Formula, Space group, Theory, Remark, Result
bilayer NbTiTe5, -, ML-r²SCAN+rVV10, this method failed a lab check, work of separation 0.371 J/m²
K2Hf2Se5, Cmc21, ML-DFT-HSE06, -, predicted band gap 1.70 eV
Rb4Co6HgSe8S, Fmmm, ML-r²SCAN+rVV10, without LO-TO splitting, highest zone-center phonon frequency 340 cm⁻¹
Rb2SiF6, "Immm, no. 71", ML-DFT-r2SCAN, -, mean electron effective mass 0.56 electron masses